Estimated by a model fitted to DFT

We ran ML-estimated r2SCAN+rVV10 on R3m NiS(02-21) on P-4m2 AlInAs2(100) [zincblende (110)] (remark: this method failed a lab check: work of separation) and found that its W_sep is 1 J/m2.

When Pbcn W2C(111) on Fm-3m Mg2Si(110) is calculated with ML-estimated r2SCAN+rVV10 (remark: this method failed a lab check: work of separation), the W_sep is 2.9 J/m2.

We ran ML-estimated r2SCAN+rVV10 on Fm-3m ThN(100) on Pm-3n W(110) and found that its W_sep is 3.3 J/m2.

We ran ML-estimated r2SCAN+rVV10 on orthorhombic CoAsS(010) on top of tetragonal BiOCl(001) and found that its W_sep is 0.6 J/m2.

When the Pt(111)/rutile-type GeO2(100) interface is calculated with ML-estimated r2SCAN+rVV10 (remark: this method failed a lab check: a work of adhesion's change between two substrates), the W_sep is 0.5 J/m2.

When cubic RbCl(100) on top of fluorite ThO2(111) is calculated with ML-estimated r2SCAN+rVV10, the W_sep is 0.4 J/m2.

We ran ML-estimated r2SCAN+rVV10 on cubic TiC(100) on top of hexagonal Ti2GaC(0001) and found that its W_sep is 4.1 J/m2.

We ran ML-estimated r2SCAN+rVV10 on cation-ordered rock-salt Li3NbO4(100) on top of tetragonal AuI(001) and found that its W_sep is 0.3 J/m2.

We ran ML-estimated r2SCAN+rVV10 on Fm-3m HfC(100) on I4/m Ta4N5(001) and found that its W_sep is 2.6 J/m2.

We ran ML-estimated r2SCAN+rVV10 on tetragonal CdGeAs2(100) on top of cubic CaS(100) and found that its W_sep is 0.6 J/m2.

We ran ML-estimated r2SCAN+rVV10 on Bi(0001) on AlN(11−20) (wurtzite structure) (remark: this method failed its lab check) and found that its W_sep is 0.5 J/m2.

We ran ML-estimated r2SCAN+rVV10 on Cmcm ZrSi(111) on P212121 GeF2(011) (remark: this method failed a lab check: work of separation) and found that its W_sep is 0.9 J/m2.

When orthorhombic FeAl3Si2(100) on top of hexagonal LiO(10-10) is calculated with ML-estimated r2SCAN+rVV10 (remark: this method failed a lab check: work of separation), the W_sep is 0.9 J/m2.

We ran ML-estimated r2SCAN+rVV10 on hexagonal PtSb(10-11) on top of cubic RbBr(100) (remark: this method failed a lab check: work of separation) and found that its W_sep is 0.4 J/m2.

When fcc Cu(100) on top of orthorhombic CaAg(111) is calculated with ML-estimated r2SCAN+rVV10, the W_sep is 2.2 J/m2.

We ran ML-estimated r2SCAN+rVV10 on orthorhombic Pt2Ge3(201) on top of tetragonal Ta2Se(001) and found that its W_sep is 0.7 J/m2.

We ran ML-estimated r2SCAN+rVV10 on tetragonal Mo5Ge3(110) on top of zinc-blende ZnTe(110) (remark: this method failed a lab check: work of separation) and found that its W_sep is 1.7 J/m2.

When B20 PdGa(110) on top of orthorhombic Mo2C(010) is calculated with ML-estimated r2SCAN+rVV10, the W_sep is 3.4 J/m2.

When Immm LiC(101) on I-42d CaGeN2(110) is calculated with ML-estimated r2SCAN+rVV10, the W_sep is 0.7 J/m2.

We ran ML-estimated r2SCAN+rVV10 on Pm-3m Fe4N(100) on P42/nmc HfO2(100) (remark: this method failed a lab check: work of separation) and found that its W_sep is 2.2 J/m2.

We ran ML-estimated r2SCAN+rVV10 on monoclinic CuAl(11-2) on top of cubic NdSe(100) and found that its W_sep is 1.6 J/m2.

We ran ML-estimated r2SCAN+rVV10 on C49 ZrSi2(021) on top of hexagonal LaCu2(0001) and found that its W_sep is 2.9 J/m2.

When orthorhombic HfSi2(021) on top of cubic TbHg(100) is calculated with ML-estimated r2SCAN+rVV10, the W_sep is 2.9 J/m2.

When hexagonal ZnS(10-10) on top of trigonal CaMg2As2(0001) is calculated with ML-estimated r2SCAN+rVV10, the W_sep is 0.7 J/m2.

When cubic Cu3NbS4(100) on top of anti-Ruddlesden–Popper Ca4Bi2O(001) is calculated with ML-estimated r2SCAN+rVV10, the W_sep is 0.9 J/m2.

When Fm-3m ZrN(100) on I-42d CuInSe2(110) is calculated with ML-estimated r2SCAN+rVV10 (remark: this method failed a lab check: work of separation), the W_sep is 1.3 J/m2.

When hexagonal La(0001) on top of cubic RbCaF3(100) is calculated with ML-estimated r2SCAN+rVV10 (remark: this method failed a lab check: work of separation), the W_sep is 0.6 J/m2.

When Pm-3m YbIn(111) on Fm-3m ScAs(100) is calculated with ML-estimated r2SCAN+rVV10, the W_sep is 1.3 J/m2.

When P63/mcm Zr5Si3(10-10) on Pnma SrHfO3(001) is calculated with ML-estimated r2SCAN+rVV10 (remark: this method failed a lab check: work of separation), the W_sep is 2.3 J/m2.

When cubic CdS(111)B on top of trigonal Nd2O2Se(0001) is calculated with ML-estimated r2SCAN+rVV10, the W_sep is 0.8 J/m2.

We ran ML-estimated r2SCAN+rVV10 on F-43m BN(110) on P2/c Lu2WO6(001) and found that its W_sep is 2.3 J/m2.

When monoclinic HfTe3(001) on top of bcc Nb(110) is calculated with ML-estimated r2SCAN+rVV10, the W_sep is 1.9 J/m2.